Q: What does ML-r2SCAN+rVV10 give for P-3m1 PdTe2(0001) on Pnma NiSi(111)?
A: The shortest distance across is 2.45 Å.

Q: What does ML-r2SCAN+rVV10 give for Ir(100) grown on BaB₂Se₆(001)?
A: The shortest distance across is 2.37 Å.

Q: What does ML-r2SCAN+rVV10 give for LiPd(10-10) grown on CaMoO₄(001), coincidence cell 3?
A: The shortest distance across is 1.87 Å.

Q: What does ML-r2SCAN+rVV10 give for cubic GaN(110) grown on cubic CdS(110)?
A: The shortest distance across is 2.22 Å.

Q: What does ML-r2SCAN+rVV10 give for KNbO₃(010) grown on Ti₂GaC(0001)?
A: The shortest distance across is 1.99 Å.

Q: What does ML-r2SCAN+rVV10 give for P42/mnm TiO2(110) on Cmce Ba2PdF6(100)?
A: The shortest distance across is 1.94 Å.

Q: What does ML-r2SCAN+rVV10 give for RbHgF₃(110) grown on SnSe(100) [Pnma]?
A: The shortest distance across is 2.12 Å.

Task: estimate the ML-r2SCAN+rVV10 result for SnSe(010) [Cmcm] grown on SiC(100) [F-43m].
Answer: shortest distance across 2.08 Å

Task: estimate the ML-r2SCAN+rVV10 result for P6/mmm YCu5(10-10) on P4mm BaTiO3(100).
Answer: shortest distance across 2.11 Å

Q: What does ML-r2SCAN+rVV10 give for SiC(100) [F-43m] grown on CaS(100)?
A: The shortest distance across is 2.08 Å.

Task: estimate the ML-r2SCAN+rVV10 result for CuBSe₂(101) grown on Al(110) [Fd-3m], coincidence cell 2.
Answer: shortest distance across 2.29 Å

Q: What does ML-r2SCAN+rVV10 give for Ba₃As₂O₈(01-12) grown on PbS(111)?
A: The shortest distance across is 2.59 Å.

Q: What does ML-r2SCAN+rVV10 give for Zr(10-10) grown on Bi₂SiO₅(110), coincidence cell 2?
A: The shortest distance across is 1.99 Å.

Q: What does ML-r2SCAN+rVV10 give for PrPt₂(111) grown on Sc₂O₂S(0001)?
A: The shortest distance across is 2.26 Å.

Q: What does ML-r2SCAN+rVV10 give for SnS(100) grown on CaMg₂Sb₂(0001)?
A: The shortest distance across is 2.64 Å.

Q: What does ML-r2SCAN+rVV10 give for ThGe(100) grown on BaSnO₃(110)?
A: The shortest distance across is 2.15 Å.

Q: What does ML-r2SCAN+rVV10 give for monoclinic Ga₂O₃(100) grown on SrH₂(100)?
A: The shortest distance across is 1.72 Å.

Task: estimate the ML-r2SCAN+rVV10 result for P63mc GaN(11-20) on Pnma Ca2Si(100).
Answer: shortest distance across 2.26 Å

Task: estimate the ML-r2SCAN+rVV10 result for PaIr₃(100) grown on hexagonal NbN(10-10), coincidence cell 3.
Answer: shortest distance across 2.06 Å

Task: estimate the ML-r2SCAN+rVV10 result for Sc₄C₃(110) grown on CoSi₂(111).
Answer: shortest distance across 1.86 Å

Task: estimate the ML-r2SCAN+rVV10 result for HfS₃(001) grown on SnWO₄(010).
Answer: shortest distance across 3.29 Å

Q: What does ML-r2SCAN+rVV10 give for TaC(100) grown on RuGa₂(111)?
A: The shortest distance across is 2.06 Å.

Task: estimate the ML-r2SCAN+rVV10 result for TiGe₂(111) grown on Nd₂O₂S(0001).
Answer: shortest distance across 1.88 Å

Task: estimate the ML-r2SCAN+rVV10 result for Fd-3m LaRh2(100) on Pm-3m SrZrO3(110).
Answer: shortest distance across 2.17 Å

Q: What does ML-r2SCAN+rVV10 give for rhombohedral InSe(0001) grown on MgTiO₃(01-12)?
A: The shortest distance across is 2.96 Å.

Task: estimate the ML-r2SCAN+rVV10 result for RuO₂(101) grown on Na₂Te(110).
Answer: shortest distance across 2.23 Å

Task: estimate the ML-r2SCAN+rVV10 result for Te(10-10) grown on BaGeF₆(01-12).
Answer: shortest distance across 3.02 Å

Q: What does ML-r2SCAN+rVV10 give for Fm-3m Mg2Sn(110) on Ia-3 Lu2O3(110)?
A: The shortest distance across is 1.99 Å.

Task: estimate the ML-r2SCAN+rVV10 result for P-4m2 AlInAs2(100) [zincblende (110)] on Pnma Sr3SiO(010).
Answer: shortest distance across 1.84 Å

Task: estimate the ML-r2SCAN+rVV10 result for Se(10-10) grown on TiO₂(112) [I4₁/amd], coincidence cell 2.
Answer: shortest distance across 2.83 Å

Q: What does ML-r2SCAN+rVV10 give for CuSbS₂(001) grown on WB₂(0001), coincidence cell 2?
A: The shortest distance across is 2.36 Å.

Task: estimate the ML-r2SCAN+rVV10 result for TiN(100) grown on orthorhombic ZnP₂(100).
Answer: shortest distance across 2.26 Å